Learned estimates of DFT results.

crystal & symmetry & theory & estimated E$_{gap}$ [eV] \\
\hline
GaSi$_3$N$_5$ & C2/m, no. 12 & ML-r2SCANh & 4.1 \\
HfCo$_3$Ni$_2$ & P6/mmm, no. 191 & ML-r2SCAN+rVV10 & 0.0 \\
SnAlF$_5$ & I4/m, no. 87 & ML-r²SCAN & 4.7 \\
C$_{14}$H$_{18}$N$_4$O$_{12}$Zn & P$\bar{1}$, no. 2 & ML-r²SCAN & 2.6 \\